Surrogate-model predictions for real and hypothetical materials (not simulated directly).

compound	symmetry	method	ΔE_f [eV atom⁻¹]
C11H9IN4S	#5	ML-r2SCAN+rVV10	0.07
Ba2ScInS5	#36	ML-r2SCAN+rVV10	-1.99